Estimates, from a fitted model

# ML-estimated band gap [electron volts]; ML-estimated θ_D [K]; ML-estimated Young's modulus [GPa]; ML-estimated formation enthalpy [eV/atom]; ML-estimated atomic volume [Å³ per atom]
AgGa2NaSe4 = 2.0 190 35.5 -0.75 25
FeAsSe0.2S0.8 = 0.17 550 267 -0.44 14.7
B0.28TePb0.72 = 0.9 140 32.5 -0.17 31
PtRb2S8 = 1.9 190 25.8 -0.60 26
Br3Co = 1.8 150 23.3 -0.59 26
Cu3Se0.1S3.9O = 1.3 290 53 -0.28 17.3
AgCePbSe3 = 1.2 180 55 -1.13 27
tetragonal CaRbSb (P4/nmm, #129) = 1.6 180 27.0 -0.92 40